Task: estimate the ML-r2SCAN, quasi-harmonic to first order result for Co3Ga2B2 in Cmmm.
Answer: r2SCAN-calculated average linear thermal expansivity at T = 300 K 11.5 ppm/K

Q: What does ML-DFT (r2SCAN) give for BiP3 in P4/m?
A: The average linear thermal expansivity at T = 300 K is 11.0 ppm/K.

Q: What does ML-r2SCAN, quasi-harmonic to first order give for Bi2Na4O9 in P-3c1?
A: The r2SCAN-calculated average linear thermal expansivity at T = 300 K is 19.8 ppm/K.

Q: What does ML-r2SCAN, quasi-harmonic to first order give for Cd4Ti5N4 in P-3m1?
A: The r2SCAN-calculated average linear thermal expansivity at T = 300 K is 11.2 ppm/K.